Estimates from a network trained on simulations for materials that may not exist (not calculations).

triclinic Bi3Cs2FeO13Sr4 (space group P1) was studied in ML-r2SCAN, where its mean linear thermal expansion at 300 K equals 11.9 ppm/K. Within ML-r2SCAN, quasi-harmonic to first order, rhombohedral Cu3O12Pt4Sr (space group R3) is found to have a mean linear thermal expansion at 300 K by r2SCAN of 5.7 10⁻⁶/K. tetragonal Nb4O5 (space group I4/m) was studied in ML-r2SCAN, where its mean linear thermal expansion at 300 K equals 5.4 ppm/K. Within ML-r2SCAN, orthorhombic Ca9Ga2In3 (space group Pmc21) is found to have a mean linear thermal expansion at 300 K of 17.5 ppm/K. orthorhombic B2Ti (space group Cmcm) was studied in ML-r2SCAN, where its mean linear thermal expansion at 300 K equals 5.1 ppm/K. tetragonal In2Mg5Sn (space group P4mm) was studied in ML-r2SCAN, quasi-harmonic to first order, where its mean linear thermal expansion at 300 K by r2SCAN equals 21.3 10⁻⁶/K. orthorhombic La3MoO7 (space group Cmcm) was studied in ML-r2SCAN, quasi-harmonic to first order, where its mean linear thermal expansion at 300 K by r2SCAN equals 9.4 10⁻⁶/K. Within ML-r2SCAN, rhombohedral Cr3Mg2S8V (space group R-3m) is found to have a mean linear thermal expansion at 300 K of 6.9 ppm/K. cubic Ba2O6STe (space group P213) was studied in ML-r2SCAN, quasi-harmonic to first order, where its mean linear thermal expansion at 300 K by r2SCAN equals 18.0 10⁻⁶/K. UMoC2 (space group Pnma) was studied in ML-r2SCAN, quasi-harmonic to first order, where its mean linear thermal expansion at 300 K by r2SCAN equals 5.4 10⁻⁶/K. tetragonal LaO8SbSr2Ti (space group I4/m) was studied in ML-r2SCAN, where its mean linear thermal expansion at 300 K equals 9.0 ppm/K. cubic GaIr2 (space group I-43m) was studied in ML-r2SCAN, quasi-harmonic to first order, where its mean linear thermal expansion at 300 K by r2SCAN equals 7.9 10⁻⁶/K. Within ML-r2SCAN, quasi-harmonic to first order, hexagonal Rh4SbTe3 (space group P63/mmc) is found to have a mean linear thermal expansion at 300 K by r2SCAN of 12.5 10⁻⁶/K. Within ML-r2SCAN, quasi-harmonic to first order, hexagonal N4Si3 (space group P63/m) is found to have a mean linear thermal expansion at 300 K by r2SCAN of 0.9 10⁻⁶/K. hexagonal Ir2V (space group P6222) was studied in ML-r2SCAN, quasi-harmonic to first order, where its mean linear thermal expansion at 300 K by r2SCAN equals 7.2 10⁻⁶/K. Within ML-r2SCAN, tetragonal AlGeTi6 (space group P4/mmm) is found to have a mean linear thermal expansion at 300 K of 8.7 ppm/K. monoclinic BaS3Ti (space group Cc) was studied in ML-r2SCAN, quasi-harmonic to first order, where its mean linear thermal expansion at 300 K by r2SCAN equals 18.1 10⁻⁶/K. Within ML-r2SCAN, quasi-harmonic to first order, monoclinic GeMo9ScY2Zn3 (space group C2/m) is found to have a mean linear thermal expansion at 300 K by r2SCAN of 7.6 10⁻⁶/K. Ca3Ag4Al4 (space group I-43m) was studied in ML-r2SCAN, quasi-harmonic to first order, where its mean linear thermal expansion at 300 K by r2SCAN equals 15.3 10⁻⁶/K. Zr3BeB5 (space group Cmcm) was studied in ML-r2SCAN, quasi-harmonic to first order, where its mean linear thermal expansion at 300 K by r2SCAN equals 5.5 10⁻⁶/K. CaFe2O4-type O4SrY2 was studied in ML-r2SCAN, where its mean linear thermal expansion at 300 K equals 10.4 ppm/K. Within ML-r2SCAN+rVV10, cubic Hg4SeTe3 (space group P-43m) is found to have a mean linear thermal expansion at 300 K of 4.9 ppm/K. Co6IrPd (space group P63/mmc) was studied in ML-r2SCAN, quasi-harmonic to first order, where its mean linear thermal expansion at 300 K by r2SCAN equals 11.6 10⁻⁶/K. Within ML-r2SCAN, quasi-harmonic to first order, tetragonal Ni4P2Ti (space group P42/mnm) is found to have a mean linear thermal expansion at 300 K by r2SCAN of 11.1 10⁻⁶/K.